Machine-learning estimates for materials that may not exist (not simulated directly).

## PdTi in contact with amorphous Al2O3
ML-DFT (r2SCAN) results
remark: a learned potential made the glass; this method failed a lab check
effective work function: 4.01 eV

## Au10In3 (space group #176)
ML-DFT (r2SCAN) results
phonon-limited resistivity at 300 K: 12.0 μΩ cm

## In2V2O7 (space group Cm)
ML-r2SCAN+U results
hole mass: 3.3 m_e

## Na3Gd3O4(OH)4·2H2O (space group #36)
ML-DFT (r2SCAN) results
hole mass: 6.5 m_e

## amorphous Zr72Hf11Al9Si8 oxynitride with 29% N
ML-r2SCAN+rVV10 results
remark: a learned potential made the glass
density: 5.71 g/cm³

## La2AgSn(331) surface (space group #225)
ML-DFT (r2SCAN) results
work function: 3.03 eV

## TiSe contact to ZnO(0001)
ML-DFT (r2SCAN) results
interface energy: -2.82 J/m²

## MgCd3Ca2 (space group #186)
ML-DFT (r2SCAN) results
phonon-limited resistivity at 300 K: 20.4 μΩ cm

## Ba3Ge4Te (space group Pnma), (101) surface
ML-r2SCAN+rVV10 results
surface energy: 0.53 J/m2

## LaZnGe (space group #194)
ML-DFT (r2SCAN) results
phonon-limited resistivity at 300 K: 66 μΩ cm

## CaAlGeH (space group #156)
ML-r2SCAN+rVV10 results
bulk modulus: 58 GPa

## amorphous Sr61Hf34La5 oxide
ML-DFT (r2SCAN) results
remark: a learned potential made the glass
static dielectric constant: 14.9